formula	space group	theory	result
intermetallic Zr₄RhGa	I422	ML-r2SCAN	mean interband ε2 from 800 to 2500 nm 61.7
intermetallic Rh₂Ga	I4/mmm	ML-r2SCAN	lowest plasmon 19.9 eV